NdZn2H7 in P41212, #92 by ML-DFT (r2SCAN) -> vibrational free energy (1000 K) -62 meV/atom